Estimated by a model fitted to DFT

{"compound": "diamond cubic Si", "system": "Be at a substitutional site adjacent to interstitial vanadium", "method": "estimated hybrid DFT (HSE06)", "E_b for Fermi energy at mid-gap (energy cost of separating the pair) [eV]": 1.9}
{"compound": "monoclinic HfO2", "system": "Cd–Mn complex (Cd(Hf)–Mn(Hf))", "method": "estimated hybrid DFT (HSE06)", "E_b for Fermi energy at mid-gap (energy cost of separating the pair) [eV]": -0.19}